ML estimates for real and hypothetical materials (not simulated directly)

[ML-r2SCAN+rVV10] amorphous Sn35Mg34Si28Ga3 oxide (remark: a learned potential made the glass): formation energy = -2.45 eV per atom
[ML-r2SCAN+rVV10] amorphous Ga21As48Te13S18 (at.%) (remark: a learned potential made the glass): formation energy = -0.18 eV per atom
[ML-r2SCAN+rVV10] amorphous Bi2O3–TeO2–Al2O3–WO3 (35.8 mol% Bi2O3, 37.3 mol% TeO2, 13.4 mol% Al2O3, 13.4 mol% WO3) (remark: a learned potential made the glass): formation energy = -1.72 eV per atom
[ML-r2SCAN+rVV10] amorphous SnO2–In2O3–WO3–ZnO (71 mol% SnO2, 7.5 mol% In2O3, 12.9 mol% WO3, 8.6 mol% ZnO) (remark: a learned potential made the glass): formation energy = -1.81 eV per atom
[ML-r2SCAN+rVV10] amorphous Sb32Te42Se26 (remark: a learned potential made the glass): formation energy = -0.05 eV per atom
[ML-DFT (r2SCAN)] amorphous Fe81B6Co13 (remark: a learned potential made the glass): formation energy = 0.08 eV per atom
[ML-r2SCAN+rVV10] amorphous Nb62Hf29Fe9 oxide (remark: a learned potential made the glass): formation energy = -3.04 eV per atom
[ML-r2SCAN+rVV10] amorphous Ti8Si70N18H4 (at.%, 2.788 g/cm3) (remark: a learned potential made the glass): formation energy = -0.17 eV per atom